Estimates, from a fitted model

Table. ML-estimated thermal conductivity κ [W m⁻¹ K⁻¹].
Ca1 Ga3 Sb5 Zn2 2.05
As8 Ba5 S17 1.01
SrBe2Sb2 6.7
Li0.51Rb0.49InSe2 1.30
Cs1 Fe3 I2 Se4 1.41
LiNb0.6Ta0.4O3 3.65
Nb1 Rh1 Sb1 5.9
Cl5 Rb1 Sn2 0.57